ordered Mg0.375Cd0.375Hg0.25S (I-42m) was studied in ML-r2SCAN, where its largest longitudinal d equals 8.5 pC/N.
Within ML-r2SCAN, STAS (Sr3Al3TaSi2O14) is found to have a largest longitudinal d of 3.9 pC/N.
YInGe2O7 (C2) was studied in ML-r2SCAN, where its largest longitudinal d equals 14.7 pC/N.
Within ML-r2SCAN, Ba2Sr4Si3Ge3N12 (Pmn21) is found to have a largest longitudinal d of 2.5 pC/N.
HfOSe (P213) was studied in ML-r2SCAN, where its largest longitudinal d equals 4.3 pC/N.
Within ML-r2SCAN+rVV10 and HSE06, ordered NbSeI0.5Br0.5 (R3m) is found to have a largest longitudinal d of 1.9 pC/N.
Within ML-r2SCAN+rVV10 and r2SCAN, Ga4SnSb2Te (I-42m) is found to have a largest longitudinal d of 4.1 pC/N.
LaSbS3 (P212121) was studied in ML-r2SCAN+rVV10 and r2SCAN, where its largest longitudinal d equals 6.3 pC/N.